Surrogate-model predictions

ML-estimated HSE06 gives interstitial Cl next to interstitial vanadium (V, which isn't a vacancy) in wurtzite GaN in P63mc a pair binding energy for (Cl_i-vanadium_i)^{•} formed from Cl_i^{×} + vanadium_i^{•} (> 0 is attractive) of 1.32 eV.
surrogate HSE06 predicts that the B_Hf–F_O complex in o-hafnium oxide in Pca21, no. 29 has a pair binding energy for neutral defects (> 0 is attractive) of 5.37 eV.